A fitted model's guesses for possibly hypothetical materials (not simulated directly).

With ML-RPBE, we obtain for the (113) surface of NbCrCo (Amm2) an adsorption energy of O by RPBE of -2.13 eV.